amorphous Te-As-Se-Sb-Ga (15 at.% As, 11 at.% Se, 5 at.% Sb and 3 at.% Ga, balance Te) by ML-r2SCAN+D3 (remark: a learned potential made the glass) → predicted gap without tail states 0.96 eV
amorphous Sb80La12Mg8 oxynitride with 40% N by ML-hybrid DFT (HSE06) (remark: a learned potential made the glass) → predicted E_g including tail states 2.68 eV
amorphous Ge19Sb29Si8Te44 by ML-r2SCAN+D3 (remark: a learned potential made the glass) → predicted gap without tail states 1.00 eV
amorphous Se-Ge-Ga-Te (19 at.% Ge, 14 at.% Ga and 10 at.% Te, balance Se) by ML-r2SCAN+D3 (remark: a learned potential made the glass) → predicted gap without tail states 1.51 eV
amorphous Al55Mg36Sb9 oxide by ML-DFT (r2SCAN) (remark: a learned potential made the glass) → predicted E_g including tail states 3.45 eV
amorphous As29Ge10Si18Ga37Sb6 by ML-r2SCAN+D3 (remark: a learned potential made the glass) → predicted gap without tail states 1.57 eV
amorphous Te-Ga-Ge (29 at.% Ga and 23 at.% Ge, balance Te) by ML-hybrid DFT (HSE06) (remark: a learned potential made the glass) → predicted gap without tail states 1.58 eV
amorphous silicon aluminum lanthanum oxide (Al/(Si+Al+La) = 0.33, La/(Si+Al+La) = 0.02) by ML-DFT (r2SCAN) (remark: a learned potential made the glass) → predicted E_g including tail states 4.53 eV
amorphous silicon strontium tantalum oxide (Sr/(Si+Sr+Ta) = 0.23, Ta/(Si+Sr+Ta) = 0.17) by ML-hybrid DFT (HSE06) (remark: a learned potential made the glass) → predicted E_g including tail states 5.20 eV
amorphous Se-Ga-Si (27 at.% Ga and 15 at.% Si, balance Se) by ML-r2SCAN+D3 (remark: a learned potential made the glass) → predicted gap without tail states 2.09 eV
amorphous TaSiTiYON (14 at.% Ta, 11.2 at.% Si, 5.3 at.% Ti, 4.6 at.% Y, 44.8 at.% O and 20.1 at.% N) by ML-hybrid DFT (HSE06) (remark: a learned potential made the glass) → predicted E_g including tail states 3.31 eV
amorphous Ge-Te-Ga-Se (30 at.% Te, 22 at.% Ga and 4 at.% Se, balance Ge) by ML-hybrid DFT (HSE06) (remark: a learned potential made the glass) → predicted gap without tail states 1.56 eV